Rough figures, taken from calculations and perturbed at random.

What does approximate r2SCAN+rVV10 with HSE06 band edges give for the Ec − EF at the interface of Pm-3m NiAl(110) on Pnma BaI2(001) (remark: this method failed a lab check: a barrier's change between two metals on one substrate)? about 1.78 eV.
[approximate HSE06 hybrid DFT] The binding energy of the complex for P(Si)^- + Ti(Hf)^2- -> (P(Si)–Ti(Hf))^3- (isolated defects minus complex) for P on Si's site next to Ti on Hf's site in HfSiO4 (I41/amd) is 0.04 eV.
The value we adopt for the approximate r2SCAN (Ansatz, unrelaxed, cells: 4) energy of segregation from the bulk of P for Si in plane 1 (site 1, with 4 Si as neighbours) at a contact of amorphous Ti0.33Si0.67 on Si, sample 3 is about -0.7 eV.
The predicted EF − Ev at the interface for an orthorhombic NiGe(001)/rhombohedral Sb2Te3(0001) Schottky contact (remark: this method failed a lab check: a barrier's change between two metals on one substrate), using approximate r2SCAN+rVV10 with HSE06 band edges, is about 0.41 eV.
Checked the approximate r2SCAN (VASP, on a learned potential's structure, coarse mesh) E_seg per defect for a Σ11(113) grain boundary in iridium with phosphorus replacing the host atom at the most spacious site and got -1.92 eV.
What does approximate HSE06 hybrid DFT give for the E_mig for 3D diffusion of diffusion of interstitial Co in GaP (charge state 0, unpaired electrons: 1) (remark: The search reached its limit of time before it had tried every likely hop, so a lower path is likelier than usual)? 0.14 eV.
According to approximate r2SCAN meta-GGA, the E_seg (from bulk Si) for Mg substituting for Ge or Si at the Ge/Si(111) heterointerface (1.95×10¹⁴ atoms/cm²) equals -0.93 eV.
Method: approximate r2SCAN meta-GGA; property: E_seg (from bulk Si); structure: the Cu interstitial at the interface between Ge and the Si(001) substrate (0.84×10¹⁴ atoms/cm²) (remark: another sort of site lies lower); value: about 0.07 eV.
We consider a fcc Pd(111)/trigonal TiTe2(0001) stack, for which the approximate r2SCAN+rVV10 interfacial work of separation is 1.95 J/m2.
For the acceptor level (0/-) above Ev of the (H(i) + C(O)) complex in α-Al2O3, approximate PBE0 yields about 4.08 eV.
For the E_seg per defect of a Σ5(210) grain boundary in Ir with P in hole 1, approximate r2SCAN (VASP, on a learned potential's structure, coarse mesh) yields about -2.83 eV.
The approximate HSE06+SOC data give the conduction band step from the first layer to the second layer for the SiSn (Sn content 9.375%)/SiGe (Ge content 15.625%) heterojunction (substrate: Si0.84375Ge0.15625(001)) as about -0.03 eV.
Approximate r2SCAN+rVV10 | a β′-TaRu(101)/zircon-type ZrSiO4(110) stack (remark: this method failed a lab check: work of separation) | interfacial work of separation | about 1.9 J/m2
The approximate r2SCAN (VASP, relaxed) data give the change in electron Schottky barrier height for the indium dopant replacing silicon at site 1 of plane 1, next to 3 Ti, 2 Ge and 1 Si atoms, at the interface between Si0.5Ge0.5 and amorphous Ti0.62(Si,Ge)0.38 (sample 3) as -0.03 eV.
The entry for the Ti2CCl2/1L-GaTe junction (remark: this method failed a lab check: a barrier's change between two contacts, against spectra) records the approximate r2SCAN+rVV10 with HSE06 band edges Ec − EF at the interface as about 0.67 eV.
